Properties predicted by machine learning for materials that may not exist (not calculations)

Crystal & Symmetry & Method & Predicted band gap [eV] \\
\hline
GeTeSe & P3m1, trigonal & ML-HSE06 with spin-orbit coupling & 0.00 \\
Ag6C3Br2 & P2_1/c, monoclinic & ML-hybrid DFT (HSE06) & 0.20 \\
Bi7Mg5SnB15O40 & P1, triclinic & ML-hybrid DFT (HSE06) & 4.55 \\
Ge10H11IN3O4P & P-1, triclinic & ML-hybrid DFT (HSE06) & 3.00 \\
LiCoH4 & Pmmn, orthorhombic & ML-hybrid DFT (HSE06) & 0.53 \\
Pa6Co7Sb9As & P2_1/c, monoclinic & ML-HSE06 with spin-orbit coupling & 0.00 \\
Y2SnP4O15 & Cm, monoclinic & ML-GW (G0W0 from r2SCAN) & 7.40 \\
Hg2Ti4N3 & R-3m & ML-hybrid DFT (HSE06) & 0.00 \\
Ca2MgGaN3 & C2/m, monoclinic & ML-hybrid DFT (HSE06) & 2.79 \\
VAlSnW4 & Imma, orthorhombic & ML-HSE06+D3 & 0.00 \\
MgCaO2 & P-4m2, tetragonal & ML-hybrid DFT (HSE06) & 4.85 \\
ZnRh2SnO6 & Pca2_1, orthorhombic & ML-hybrid DFT (HSE06) & 2.49 \\
Nb3SIBr3H3 & P3m1, trigonal & ML-hybrid DFT (HSE06) & 1.38 \\
Rb3LiSc2Cl9 & P-3m1, trigonal & ML-hybrid DFT (HSE06) & 0.00 \\
SnTe2Se6 & C2/m, monoclinic & ML-hybrid DFT (HSE06) & 0.56 \\
MgMnO3 & Pnma, orthorhombic & ML-GW (G0W0 from r2SCAN) & 2.49 \\
Na3LaSe3 & R-3, rhombohedral & ML-hybrid DFT (HSE06) & 3.53 \\
SrAl2Se4 & C2/c, monoclinic & ML-hybrid DFT (HSE06) & 3.71 \\
LiYOSe & P4/nmm & ML-hybrid DFT (HSE06) & 3.63 \\
Lu6HfAlFe3C7 & C2/m, monoclinic & ML-hybrid DFT (HSE06) & 0.00 \\
Cs6MgBr8 & Fm-3m, cubic & ML-hybrid DFT (HSE06) & 5.09 \\
ordered Na1.5Li0.5AsSe3 & P-1, triclinic & ML-hybrid DFT (HSE06) & 2.16 \\
LiZn2GaSe4 & I-4, tetragonal & ML-hybrid DFT (HSE06) & 2.66 \\
SrYVGa2Se4S3 & P2_1/c, monoclinic & ML-hybrid DFT (HSE06) & 2.01 \\
O2NbGe & P4/mmm & ML-hybrid DFT (HSE06) & 0.00 \\
GeSi2Se6 & Ibam, orthorhombic & ML-hybrid DFT (HSE06) & 2.11 \\
ZrCoRu2C & Pm, monoclinic & ML-hybrid DFT (HSE06) & 0.00 \\
zinc-blende boron antimonide & - & ML-hybrid DFT (HSE06) & 1.40 \\
Ba2Cu2CdO2Se2 & I4/mmm & ML-hybrid DFT (HSE06) & 1.67 \\
Gd6MgAl2SiNi6O21 & C2/m & ML-hybrid DFT (HSE06) & 4.20 \\
Cd15BeHf4Ti12O48 & R3m, rhombohedral & ML-hybrid DFT (HSE06) & 4.29 \\
As4S5 & P21/m & ML-HSE06+D3 & 2.58 \\